| Crystal | Space group | System | Functional | Remark | Result |
|---|---|---|---|---|---|
| amorphous Se74Ge19S7 | - | - | ML-r2SCAN+rVV10 | a learned potential made the glass | formation energy relative to the pure elements -0.1 eV atom⁻¹ |
| amorphous S44Ca35Te21 | - | - | ML-r2SCAN+rVV10 | a learned potential made the glass | modulus of elasticity in tension 35 GPa |
| Ga0.5In0.5As/InAs heterostructure on a (001) InP substrate | - | - | ML-HSE06+SOC | this method failed a lab check | Ev(first layer) - Ev(second layer) -0.1 eV |
| C4H6O6Co | P2_13 | - | ML-r2SCAN and r2SCAN+rVV10 | - | static εr 4.3 |
| PtSeO4 | C2/c | (001) surface plane, from the bulk band edges | ML-HSE06 | - | ionization energy 7.8 eV |
| CoAlF5 | C2/m | - | ML-r2SCAN+U | - | hole effective mass 30 m₀ |
| Ba2NdBiO6 | C2/m | - | ML-HSE06 | - | ion-clamped dielectric constant 4.2 |
| Pt7Sb | Fm-3m | - | ML-r2SCAN | - | resistivity ρ at 300 K 58 μΩ cm |
| Ca3Cu4Si4 | Immm | (017) surface plane | ML-r2SCAN | - | work function φ 3.6 eV |
| LaInF6 | Fm-3m | (100) surface plane, from the bulk band edges | ML-r2SCAN | - | ionization energy 10.5 eV |
| AuAlN2 | C222 | - | ML-r2SCAN | - | average linear thermal expansivity at T = 300 K 3 ppm/°C |
| Co2MoAl | Fm-3m | (110) surface plane | ML-r2SCAN | - | F adsorption energy (r2SCAN) -1.4 eV |
| ordered Ca0.25Sr0.75TiO3 | I4mm | Ca–Sr exchange defect, charge: 0 | ML-r2SCAN | - | energy required to interchange two atoms on nearby lattice sites 0.0 eV |
| In0.125Al0.25Ga0.625As0.5625Sb0.4375/InP on In0.6875Ga0.3125As(001) | - | - | ML-HSE06+SOC | this method failed a lab check | Ec(second layer) - Ec(first layer) -0.3 eV |
| CoAl (110) coating on LaOCl (001) | - | - | ML-r2SCAN+rVV10 | this method failed a lab check | interfacial cleavage energy 0.4 J/m^2 |
| Ti3CuAl3Ge2 | P-62m | - | ML-r2SCAN | - | shear modulus μ 74 GPa |
| Mg6Cd2SnGe3S16 | P21 | - | ML-r2SCAN+rVV10 | - | electron effective mass 0.5 m₀ |
| Cu8Ga2In | C2/m | (20-1) surface plane | ML-r2SCAN | - | E_surf 1.2 J/m^2 |
| La2Pd2Al | C2/c | (201) surface plane | ML-r2SCAN | - | work function φ 3.0 eV |
| NaAl5 | C2/m | (11-2) surface plane | ML-r2SCAN | - | O adsorption energy (r2SCAN) -2.1 eV |
| RuAl (110) coating on Nb-terminated Nb2AlC (0001) | - | - | ML-r2SCAN+rVV10 | this method failed a lab check | interfacial cleavage energy 5.2 J/m^2 |
| monolayer arsenene on Pt(100) | - | - | ML-r2SCAN+rVV10 | - | unrelaxed separation energy per unit area 2.3 J/m^2 |
| bilayer FeCl3 | - | - | ML-r2SCAN+rVV10 | this method failed a lab check | reversible work of separation per unit interface area 0.19 J/m^2 |
| β-AlIn0.25Ga0.75O3/β-In0.25Ga1.75O3 on β-Al0.5Ga1.5O3(−201) | - | - | an ML model of a dielectric-dependent hybrid+SOC | this method failed a lab check | Ev(first layer) - Ev(second layer) -0.2 eV |
| Li2ZnGeS4 | P3m1 | neutral Ge vacancy, Ge-rich | ML-r2SCAN | - | E_f 2.6 eV |
| CoNi3As4 | Pmma | (112) surface | ML-RPBE | - | RPBE adsorption energy of H 0.0 eV |
| ScIr2Ga | I4/mmm | - | ML-r2SCAN | - | bulk elastic modulus 213 GPa |
| TlCSe2 | Pnma | - | ML-r2SCAN+rVV10 | - | shear modulus μ 9 GPa |
| CdTe (110) (F-43m) contacted by AuZn (110) (Pm-3m) | - | - | ML-r2SCAN+rVV10 with HSE06 band edges | this method failed a lab check | n-type Schottky barrier 0.3 eV |
| CdNiCo2F8 | P-1 | - | ML-HSE06 | - | estimated E_gap 4.1 eV |
| Y4AsTe3 | Cmmm | - | ML-r2SCAN+rVV10 | - | shear modulus μ 39 GPa |
| Ge (110) covered by NbAl3 | - | - | ML-r2SCAN | - | interface energy 1.2 J/m^2 |